A fitted model's guesses for real and hypothetical materials:

Compound	Theory	Remark	Hole barrier [eV]
I4/mmm In(110) on P63/mmc BaAgSb(10-12)	ML-r2SCAN+rVV10 with HSE06 band edges	this method failed a lab check	-0.07